Crystal; Symmetry; System; Functional; Remark; Result
MnFe2Zn3; #12; (20-1) surface; ML-DFT-r2SCAN; -; work function Φ 4.25 eV
amorphous Si14Se86; -; -; ML-r2SCAN with HSE06's shift; "a learned potential made the glass; this method failed a lab check"; predicted Tauc gap energy ET 1.63 eV